ML estimates (not calculations).

## orthorhombic LuNpON (#51), (001) facet
ML-RPBE results
adsorption energy of O by RPBE: -1.54 eV

## tetragonal NiF2 (#141), nickel interstitial migration, ion charge: 2, path: the easiest
ML-HSE06 on a learned potential's paths results
migration barrier: 0.96 eV

## monoclinic TiTaSbO6 (#5)
ML-r²SCANh results
formation energy: -2.70 eV per atom

## pyrochlore Pb2Ir2O7
ML-r²SCAN results
remark: without LO-TO splitting
highest zone-center phonon frequency: 671 cm⁻¹

## tetragonal Ca2SrN2 (#139), (101) facet, from the bulk band edges
ML-HSE06 results
ionization potential: 2.21 eV

## Ge62Al24S14 glass
ML-r²SCAN+rVV10 results
remark: a learned potential made the glass
formation energy: -0.23 eV/atom

## trigonal CaBr2·6H2O (#150), Cl_O center, in the growth regime where the defect forms most readily
ML-r²SCAN+rVV10 with HSE06 band edges results
remark: further charges may be stable
formation energy with Fermi level in mid gap: 2.46 eV

## orthorhombic KReO4 (#39)
ML-HSE06 results
electronic permittivity: 2.49

## Na2Se (Fm-3m), F on Se's site
ML-HSE06 results
remark: further charges may be stable
transition level above valence band (+1/0): 2.62 eV

## orthorhombic BaLaAgS3 (#63), (011) facet, from the bulk band edges
ML-HSE06 results
ionization potential: 6.18 eV

## orthorhombic Y2Al2Zn3Hg3Se12 (#33)
ML-r²SCAN results
static dielectric constant: 14.3

## ScRuZn2 (P4/mmm)
ML-r²SCAN results
shear modulus: 55 GPa

## Ru(0001) on a NaTaO3(010) (orthorhombic perovskite type) substrate
ML-r²SCAN+rVV10 with HSE06 band edges results
electron barrier: 0.47 eV

## Au(111) on Li2CO3(001) (zabuyelite structure)
ML-r²SCAN+rVV10 with HSE06 band edges results
electron barrier: 4.66 eV

## monoclinic Sc5Al4 (#12), (11-2) facet
ML-r²SCAN results
work function: 3.79 eV

## amorphous Sr68Fe32 oxynitride with 36% N
ML-r²SCAN results
remark: a learned potential made the glass
static dielectric constant: 14.3